| Compound | Space group | System | Theory | Work function [eV] |
|---|---|---|---|---|
| Sn2InLa5 | I4/mcm | (211) slab | ML-r2SCAN | 3.00 |
| RhCa3Sr | P-1 | (111) slab | ML-r2SCAN | 2.60 |